Output of a DFT surrogate for materials that may not exist:

* ZnSiO3 (C2/c), Te(O): ML-r²SCAN with HSE06 band edges (remark: further charges may be stable) (0/−1) acceptor level above the valence band 4.95 eV